Estimates for ideal, clean interfaces

[surrogate r²SCAN+rVV10] Pm-3m YbIn(100)/Fm-3m MgO(100) interface (remark: this method failed a lab check: work of separation): interfacial work of separation = 0.6 J/m²
[surrogate r²SCAN+rVV10] I-42m Cu2ZnGeSe4(001)/R-3c LaAlO3(01-12) interface: interfacial work of separation = 1.3 J/m²
[surrogate r²SCAN+rVV10] Fd-3m YNi2(100) on I4/mcm Nb5Ge3(211): interfacial work of separation = 3.6 J/m²
[surrogate r²SCAN+rVV10] Im-3m Mo(111) on P3121 BeF2(10-10) (remark: this method failed a lab check: work of separation): interfacial work of separation = 0.8 J/m²
[surrogate r²SCAN+rVV10] P-3m1 MgBe2N2(10-11) on R-3c RhF3(10-14): interfacial work of separation = 2.2 J/m²
[surrogate r²SCAN+rVV10] Pm-3m YAg(110) on Ama2 Sr2GeSe4(010) (remark: this method failed a lab check: work of separation): interfacial work of separation = 1.5 J/m²
[surrogate r²SCAN+rVV10] P6_3/mmc La(0001)/I-42d SiO2(101) interface (remark: this method failed a lab check: work of separation): interfacial work of separation = 2.7 J/m²
[surrogate r²SCAN+rVV10] I4/mmm ZrAl3(001)/F-43m BN(100) interface (remark: this method failed a lab check: work of separation): interfacial work of separation = 3 J/m²
[surrogate r²SCAN+rVV10] Cmcm TiSi2(001) on Pm-3m CoGa(110): interfacial work of separation = 2.9 J/m²
[surrogate r²SCAN+rVV10] Fd-3m TiW(100) [bcc (100)]/Fm-3m Co2MnAl(100) interface: interfacial work of separation = 4.6 J/m²
[surrogate r²SCAN+rVV10] Fm-3m PaN(100) on C2/m TaAs2(10-1): interfacial work of separation = 2.1 J/m²
[surrogate r²SCAN+rVV10] Pnma SrCaSn(100) on R-3m GaGeTe(0001): interfacial work of separation = 0.5 J/m²
[surrogate r²SCAN+rVV10] P4/mbm YB4(110) on P63/mmc Ta2AlC(0001): interfacial work of separation = 4.5 J/m²
[surrogate r²SCAN+rVV10] P6_3/mmc Mg(10-10)/P6_3/mcm Ta5N6(0001) interface: interfacial work of separation = 2.1 J/m²
[surrogate r²SCAN+rVV10] Fm-3m ThO2(110)/Pnma NdScO3(001) interface: interfacial work of separation = 1.7 J/m²
[surrogate r²SCAN+rVV10] C2/m Nb2Se(001) on P41212 Ti5Si4(100): interfacial work of separation = 2.1 J/m²
[surrogate r²SCAN+rVV10] P6/mmm AlB2(0001)/R-3m B6As(01-12) interface (remark: this method failed a lab check: work of separation): interfacial work of separation = 2.9 J/m²
[surrogate r²SCAN+rVV10] I4/mcm Mo5Ge3(110)/I4/mcm Mo2B(211) interface: interfacial work of separation = 4.4 J/m²
[surrogate r²SCAN+rVV10] Hf(0001)/Ti-terminated PbTiO3(100) (tetragonal perovskite type) interface (remark: this method failed a lab check: a work of adhesion's change between two substrates): interfacial work of separation = 3.1 J/m²
[surrogate r²SCAN+rVV10] Pnma Ir3Si4(100) on Fm-3m Fe3Si(100): interfacial work of separation = 4.4 J/m²
[surrogate r²SCAN+rVV10] Fm-3m Ir2P(100)/P-43m Cu3TaSe4(110) interface (remark: this method failed a lab check: work of separation): interfacial work of separation = 1.6 J/m²
[surrogate r²SCAN+rVV10] P4_2/mnm IrO2(100)/P4/mmm NbRu(101) interface: interfacial work of separation = 4.9 J/m²
[surrogate r²SCAN+rVV10] Im-3m Cr(100)/Imma BaAg2(011) interface: interfacial work of separation = 1.5 J/m²
[surrogate r²SCAN+rVV10] Im-3m V(100) on Fm-3m Pt(110): interfacial work of separation = 6.1 J/m²